Estimates, from a fitted model

# ML-estimated atomic volume [Å³]; ML-estimated formation energy [eV/atom]
YbU3B9H2O5 | 10.64 -1.63
U4.5Ho0.5Re3C8 | 13.19 -0.43
RbCuUSe3 | 27.5 -1.31
Bi2Np3C15O15 | 16.30 -1.17
Pu2Se2O7 | 14.42 -2.30
Gd3UO4I4 | 24.5 -2.84
CsNaUO4 | 17.51 -2.85
R-3c U21Ag25 | 22.1 0.07
KUGaAs2O10 | 15.31 -2.18
Ce0.25Eu0.75PaO4 | 13.63 -3.87
ZnU2C3 | 14.09 -0.31
B2Pt2Th | 14.67 -0.81
P63/mmc AsAuTh | 22.7 -1.03
U2Tl2Cr1.1B9.9O25 | 12.58 -2.58
Pu2Os4Cl2O11 | 13.98 -1.79
K2ThP2O8 (P21/c, monoclinic) | 14.28 -3.07
PuRh | 19.75 -0.70
PaO4 | 13.64 -3.06
UAsP | 20.0 -0.96
SrTh2S5 | 23.7 -2.34